Estimates, from a fitted model

# ML-estimated bulk modulus [GPa]; ML-estimated atomic volume [Å³/atom]; ML-estimated thermal conductivity [W/(m K)]; ML-estimated heat of formation [eV atom⁻¹]; ML-estimated Debye temperature [kelvin]
Gd2Sn1.2Hf0.8O7: 181 13.0 1.7 -3.3 470
MnAl1.9Ga0.1O4: 200 10.0 7.6 -3.1 690
InSiSe3: 36.7 25 1.3 -0.59 200
Dy12S: 46.7 30 2.5 -0.34 180
SrCdGe2O6: 97 13.4 3.2 -2.2 390
Li0.9212Na0.0188CoO2: 161 8.2 10 -1.7 650
Cu6In2Ge3Te3S9: 64 22 1.5 -0.42 260
K2.94Rb0.06NbO8: 33.4 15.4 1.2 -1.6 300